Surrogate-model predictions

## BeSe (110)/Li$_{2}$Te (110) junction
ML-r2SCAN+rVV10 results
work of separation: 0.3 J/m²